| Crystal | Space group | Functional | Result |
|---|---|---|---|
| CuSi2 | Cmce | ML-r²SCAN | maximum ρλ over the transport axes 28.2 ×10⁻¹⁶ Ω m² |
| GdBi31O48 | P1 | ML-r²SCAN | atomization energy per atom 3.99 eV/atom |